Estimated by a model fitted to DFT

surrogate hybrid DFT (HSE06) run on wurtzite beryllium oxide (P6₃mc), defect pair of a Cl atom occupying an O lattice site and a C atom occupying an O lattice site (remark: shallow levels aren't counted) finished: (2+/3+) CTL above the VBM = 1.91 eV
estimated hybrid DFT (HSE06) run on diamond-cubic germanium, defect pair of a Mn interstitial defect and a substitutional C impurity (remark: shallow levels aren't counted) finished: (0/+) CTL above the VBM = 0.53 eV
surrogate hybrid DFT (HSE06) run on ferroelectric orthorhombic hafnium oxide, defect pair of a W atom occupying a Hf lattice site and a Lu atom occupying a Hf lattice site (remark: shallow levels aren't counted) finished: (4-/2-) CTL above the VBM = 5.27 eV
ML-estimated hybrid DFT (HSE06) run on wurtzite gallium nitride, defect pair of a Ba atom occupying a Ga lattice site and an Ag atom occupying a Ga lattice site (remark: shallow levels aren't counted) finished: (3-/2-) CTL above the VBM = 2.23 eV
ML-estimated hybrid DFT (HSE06) run on alpha-alumina (R3̄c), defect pair of a Li atom occupying an Al lattice site and a C atom occupying an O lattice site (remark: shallow levels aren't counted) finished: (3-/2-) CTL above the VBM = 5.17 eV
estimated hybrid DFT (HSE06) run on zinc blende indium phosphide, defect pair of a Sn atom occupying an In lattice site and a F atom occupying a P lattice site (remark: shallow levels aren't counted) finished: (+/3+) CTL above the VBM = 0.27 eV
estimated hybrid DFT (HSE06) run on cubic scandium oxide, defect pair of a Si atom occupying an O lattice site and a La atom occupying a Sc lattice site (remark: shallow levels aren't counted) finished: (2+/4+) CTL above the VBM = 2.76 eV
ML-estimated hybrid DFT (HSE06) run on zircon (ZrSiO₄), defect pair of a Mg atom occupying a Si lattice site and a Cd atom occupying a Si lattice site (remark: shallow levels aren't counted) finished: (3-/2-) CTL above the VBM = 2.19 eV
estimated hybrid DFT (HSE06) run on 4H-silicon carbide (P6₃mc), defect pair of a Cr atom occupying a Si lattice site and a B atom occupying a Si lattice site (remark: shallow levels aren't counted) finished: (2-/-) CTL above the VBM = 2.77 eV
ML-predicted hybrid DFT (HSE06) run on bixbyite indium oxide (Ia3̄), defect pair of a Fe interstitial defect and a S atom occupying an O lattice site (remark: shallow levels aren't counted) finished: (4+/5+) CTL above the VBM = 0.29 eV
estimated hybrid DFT (HSE06) run on 3C-gallium phosphide, defect pair of an O interstitial defect and a Re atom occupying a Ga lattice site (remark: shallow levels aren't counted) finished: (-/0) CTL above the VBM = 1.99 eV
ML-estimated hybrid DFT (HSE06) run on tetragonal rutile tin dioxide, defect pair of a Mn interstitial defect and a Cu interstitial defect (remark: shallow levels aren't counted) finished: (4+/5+) CTL above the VBM = 0.58 eV
ML-predicted hybrid DFT (HSE06) run on β-gallium oxide, defect pair of a Fe atom occupying a Ga lattice site and a C atom occupying an O lattice site (remark: shallow levels aren't counted) finished: (4+/5+) CTL above the VBM = 0.83 eV
estimated hybrid DFT (HSE06) run on zinc blende aluminum arsenide, defect pair of a Ni interstitial defect and a B atom occupying an Al lattice site (remark: shallow levels aren't counted) finished: (+/2+) CTL above the VBM = 0.21 eV
ML-estimated hybrid DFT (HSE06) run on baddeleyite (zirconia), defect pair of a Cl interstitial defect and a N atom occupying an O lattice site (remark: shallow levels aren't counted) finished: (2-/-) CTL above the VBM = 3.88 eV
ML-hybrid DFT (HSE06) run on 2H-WS2 (P63/mmc), Br on S's site next to interstitial Co (remark: shallow levels aren't counted) finished: (0/+) CTL above the VBM = 1.38 eV